Surrogate-model predictions

Crystal	Symmetry	System	Method	Result
cuprite (cuprous oxide)	-	vacancy on the O sublattice paired with a Si-on-Cu substitution	surrogate HSE06	complex binding energy (energy released on pairing) for neutral pair from neutral constituents 0.12 eV
sinoite (disilicon dinitride oxide)	-	Be in an interstitial position paired with a B-on-Si substitution	ML-predicted HSE06	complex binding energy (energy released on pairing) for neutral pair from neutral constituents 3.88 eV
2H-WSe2	P63/mmc	La on W's site next to interstitial Mn	surrogate HSE06	complex binding energy (energy released on pairing) for (La_W–Mn_i)[1-] formed from La_W[2-] + Mn_i[1+] 1.41 eV
cubic scandium oxide	-	H in an interstitial position paired with a Hf-on-Sc substitution	ML-HSE06	complex binding energy (energy released on pairing) for Fermi energy at the conduction band edge -0.01 eV
wurtzite gallium nitride	-	Ta-on-Ga substitution paired with a Cd-on-Ga substitution	estimated HSE06	complex binding energy (energy released on pairing) for Fermi energy at the conduction band edge 0.47 eV
diamond cubic silicon	Fd-3m	substitutional Zr paired with substitutional B	ML-estimated HSE06	complex binding energy (energy released on pairing) for (B_Si–Zr_Si)[1-] formed from B_Si[1-] + Zr_Si[0] 0.32 eV
ZB gallium arsenide	-	Hf-on-Ga substitution paired with a Ge-on-Ga substitution	estimated HSE06	complex binding energy (energy released on pairing) for (Ge_Ga–Hf_Ga)[0] formed from Ge_Ga[1+] + Hf_Ga[1+] + 2 e⁻ -0.24 eV
wurtzite aluminum nitride	P6_3mc	C in an interstitial position paired with a Li-on-Al substitution	ML-HSE06	complex binding energy (energy released on pairing) for (Li_Al–C_i)[2-] formed from Li_Al[2-] + C_i[0] 1.06 eV
monoclinic ZrO2	P21/c	Ca on Zr's site next to Hf on Zr's site	surrogate HSE06	complex binding energy (energy released on pairing) for (Ca_Zr–Hf_Zr)[2-] formed from Ca_Zr[2-] + Hf_Zr[0] 0.02 eV
alpha-quartz silica	-	Na in an interstitial position paired with a Ca-on-Si substitution	ML-HSE06	complex binding energy (energy released on pairing) for Fermi energy at the conduction band edge 0.63 eV
beta-silicon nitride	-	vacancy on the Si sublattice paired with a Na-on-Si substitution	estimated HSE06	complex binding energy (energy released on pairing) for (Na_Si–V_Si)[4-] formed from Na_Si[2-] + V_Si[2-] -0.1 eV
BN	F-43m	vacancy of N next to interstitial Cu	surrogate HSE06	complex binding energy (energy released on pairing) for neutral pair from neutral constituents 5.19 eV
alpha-tin monoxide	P4/nmm	Si-on-Sn substitution paired with a La-on-Sn substitution	surrogate HSE06	complex binding energy (energy released on pairing) for neutral pair from neutral constituents 0.3 eV
ceria (CeO2)	Fm-3m	Cr in an interstitial position paired with a Ge-on-Ce substitution	surrogate HSE06	complex binding energy (energy released on pairing) for (Ge_Ce–Cr_i)[0] formed from Ge_Ce[0] + Cr_i[0] 1.45 eV
4H-SiC	P63mc	B on C's site next to Zn on Si's site	surrogate HSE06	complex binding energy (energy released on pairing) for Fermi energy at the conduction band edge -1.55 eV
cubic diamond (carbon)	-	substitutional La paired with substitutional Ge	ML-HSE06	complex binding energy (energy released on pairing) for neutral pair from neutral constituents 0.08 eV
ordered Hf0.5Zr0.5O2	Pc	Ti-on-Zr substitution paired with an Ag-on-Hf substitution, compositionally ordered alloy	estimated HSE06	complex binding energy (energy released on pairing) for (Ag_Hf–Ti_Zr)[2+] formed from Ag_Hf[1+] + Ti_Zr[1+] 0.27 eV
zinc blende ZnS	F-43m	Li in an interstitial position paired with a Zr-on-Zn substitution	ML-HSE06	complex binding energy (energy released on pairing) for neutral pair from neutral constituents 0.62 eV
rutile (titanium dioxide)	-	Y-on-Ti substitution paired with a P-on-O substitution	surrogate HSE06	complex binding energy (energy released on pairing) for (P_O–Y_Ti)[0] formed from P_O[1+] + Y_Ti[1-] 0.14 eV
α-Al2O3	R-3c	Sn on Al's site next to Ti on Al's site	surrogate HSE06	complex binding energy (energy released on pairing) for (Sn_Al–Ti_Al)[2+] formed from Sn_Al[1+] + Ti_Al[1+] -0.4 eV
IGZO (InGaZnO4)	P2/m	Na in an interstitial position paired with a Si-on-Zn substitution, compositionally ordered alloy	ML-estimated HSE06	complex binding energy (energy released on pairing) for (Si_Zn–Na_i)[3+] formed from Si_Zn[2+] + Na_i[1+] -0.65 eV
m-hafnium oxide	-	Sc-on-Hf substitution paired with a P-on-O substitution	ML-HSE06	complex binding energy (energy released on pairing) for (P_O–Sc_Hf)[0] formed from P_O[1+] + Sc_Hf[1-] 0.59 eV
cubic boron arsenide	F-43m	N in an interstitial position paired with a vacancy on the As sublattice	ML-HSE06	complex binding energy (energy released on pairing) for neutral pair from neutral constituents 3.79 eV
beta-gallium oxide	C2/m	Na-on-Ga substitution paired with a Li-on-Ga substitution	ML-HSE06	complex binding energy (energy released on pairing) for (Li_Ga–Na_Ga)[1+] formed from Li_Ga[1+] + Na_Ga[0] 2.01 eV